Machine-learning estimates, not calculations

ML-predicted HSE06 run on monoclinic ZrO2 [P21/c], Nb on Zr's site next to interstitial Li (remark: shallow levels aren't counted) finished: (2+/+) thermodynamic transition level below the conduction band edge = 1.64 eV
ML-HSE06 run on rutile titanium(IV) oxide, beryllium–chlorine defect pair (Be_Ti–Cl_i) (remark: shallow levels aren't counted) finished: (2-/3-) thermodynamic transition level below the conduction band edge = 0.32 eV
ML-estimated HSE06 run on 2H-moly disulfide, iron–nitrogen defect pair (Fe_Mo–N_i) finished: complex binding energy (Fe_Mo⁰ + N_i⁻ -> (Fe_Mo–N_i)⁻, energy released on pairing) = 0.19 eV
ML-predicted HSE06 run on zinc-blende SiGe [F-43m], In on Si's site next to Sn on Ge's site, an ordered alloy finished: complex binding energy (In_Si⁻ + Sn_Ge⁰ -> (In_Si–Sn_Ge)⁻, energy released on pairing) = -0.08 eV
surrogate HSE06 run on alpha-quartz silicon(IV) oxide [P3221, no. 154], arsenic–tellurium defect pair (AsSi–TeO) finished: complex binding energy (neutral pair from neutral constituents, energy released on pairing) = 1.45 eV
ML-HSE06 run on zinc monoselenide, beryllium–nickel defect pair (Be_Zn–Ni_i) finished: complex binding energy (Fermi energy at the valence band edge, energy released on pairing) = 0.16 eV
surrogate HSE06 run on α-tin(II) oxide, scandium–strontium defect pair (ScSn–SrSn) finished: complex binding energy (Sc_Sn⁻ + Sr_Sn⁰ -> (Sc_Sn–Sr_Sn)⁻, energy released on pairing) = 0.02 eV
surrogate HSE06 run on monoclinic gallium sesquioxide, potassium–gallium defect pair (K_Ga–Ga_i) (remark: shallow levels aren't counted) finished: (3+/2+) thermodynamic transition level above the valence band edge = 0.4 eV
surrogate HSE06 run on hexagonal lanthanum sesquioxide [P-3m1, no. 164], aluminum–iron defect pair (AlLa–FeLa) (remark: shallow levels aren't counted) finished: (+/0) thermodynamic transition level above the valence band edge = 1.01 eV
surrogate HSE06 run on wurtzite AlN [P63mc], Fe on Al's site next to Zr on Al's site finished: complex binding energy (Fe_Al⁻ + Zr_Al⁺ -> (Fe_Al–Zr_Al)⁰, energy released on pairing) = 0.89 eV
ML-HSE06 run on cubic diamond (carbon), chromium–oxygen defect pair (Cr_i–O_i) finished: complex binding energy (neutral pair from neutral constituents, energy released on pairing) = 3.5 eV
surrogate HSE06 run on 3C-carborundum, scandium–nickel defect pair (Sc_C–Ni_i) finished: complex binding energy (Sc_C⁰ + Ni_i⁰ -> (Sc_C–Ni_i)⁰, energy released on pairing) = 1.14 eV